Estimates from a network trained on simulations for materials that may not exist (not first-principles results)

crystal  symmetry  case  method  WF [eV]
Rh₃Al₄(011)  Pnma  -  ML-DFT (r2SCAN)  4.3
Sn₃SbAs₂(301)  Fmm2  -  ML-DFT (PBEsol)  4.4
KLiBi(001)  P4/nmm  -  ML-DFT (r2SCAN)  2.0
MgCoIn(201)  P4₂/mmc  -  ML-DFT (r2SCAN)  4.0
DyCuSb2  P4/nmm  (102) surface  ML-DFT (r2SCAN)  4.2
Ca₄ScSi₁₂Pd₃Au₄(010)  Cm  -  ML-DFT (r2SCAN)  4.1
YNiAl₄Ge₂(10-11)  R-3m  -  ML-DFT (r2SCAN)  3.6
CaRuO₃ (calcium ruthenium trioxide)  C222₁  (011) surface  ML-DFT (r2SCAN)  4.5
MoFe3  P4/mmm  (112) surface  ML-RPBE  4.1
Y₁₁Al₁₅Si₁₄Ge₈(11-22)  P-6m2  -  ML-DFT (r2SCAN)  4.0
Y₈Hf₅Ga₄N₉(101)  P4/nmm  -  ML-DFT (r2SCAN)  3.0
Zr₄CuGe(321)  I422  -  ML-DFT (PBEsol)  3.8
Eu₂Co₁₂P₇(21-31)  P-6  -  ML-DFT (r2SCAN)  3.9
NiRhCu₂(001)  P4mm  -  ML-DFT (r2SCAN)  4.6
ReRuSi  P4mm  (210) surface  ML-DFT (PBEsol)  4.8
MnNi6Sn  P-6m2  (11-22) surface  ML-DFT (r2SCAN)  4.5